Estimated by a model fitted to DFT

estimated r2SCAN+rVV10 run on Hf(0001) on Ba2CaWO6(101) (remark: this method failed a lab check: work of separation) finished: work of separation = 1.62 J/m²
estimated r2SCAN+rVV10 run on PrH2(110) on LaH2(110) finished: work of separation = 1.81 J/m²
estimated r2SCAN+rVV10 run on NiMnSb(100) on NbO(100) finished: work of separation = 4.01 J/m²
estimated r2SCAN+rVV10 run on HoAs(100) on BaH2(100) (remark: this method failed a lab check: work of separation) finished: work of separation = 1.08 J/m²
estimated r2SCAN+rVV10 run on WC(10-10) on In6WO12(11-20) (remark: this method failed a lab check: work of separation) finished: work of separation = 1.4 J/m²
estimated r2SCAN+rVV10 run on GaP(110) on PbTe(100) finished: work of separation = 0.4 J/m²
estimated r2SCAN+rVV10 run on TaB2(10-11) on Ba2BiSbO6(10-14) (remark: this method failed a lab check: work of separation) finished: work of separation = 1.81 J/m²
estimated r2SCAN+rVV10 run on YPt3(111) on CuAu3(110) finished: work of separation = 2.79 J/m²